Values estimated by a neural network for real and hypothetical materials.

Pr2Ir2O7 (Cmc21)
functional: ML-r²SCAN
remark: 4f moments left out
maximum on-site magnetic moment: 0.4 μ_B

RbCuIn6 (No. 185)
functional: ML-r²SCAN
maximum on-site magnetic moment: 0.14 μ_B